Task: estimate the ML-r²SCAN+rVV10 result for Bi₄Cu₈O₄S₇ (#139).
Answer: formation energy from the elements -0.56 eV atom⁻¹

Q: What does ML-r2SCAN meta-GGA give for MnAl₁₀In₃ (#2)?
A: The formation energy from the elements is 0.05 eV atom⁻¹.

Q: What does ML-r2SCAN meta-GGA give for TiNCu₆ (#187)?
A: The formation energy from the elements is -0.14 eV atom⁻¹.

Q: What does ML-r2SCAN meta-GGA give for Sr₁₂AlZn₅ (#12)?
A: The formation energy from the elements is -0.09 eV atom⁻¹.

Task: estimate the ML-r2SCAN meta-GGA result for Rh₂Sb₁₃ (#2).
Answer: formation energy from the elements -0.14 eV atom⁻¹

Q: What does ML-r2SCAN meta-GGA give for Ni₂IrSb (#63)?
A: The formation energy from the elements is -0.02 eV atom⁻¹.

Q: What does ML-r2SCAN meta-GGA give for Sr₂Pd₃InAs₄ (#115)?
A: The formation energy from the elements is -0.78 eV atom⁻¹.

Task: estimate the ML-r2SCAN meta-GGA result for ScPt2Zn4 (P42/mnm).
Answer: formation energy from the elements -0.65 eV atom⁻¹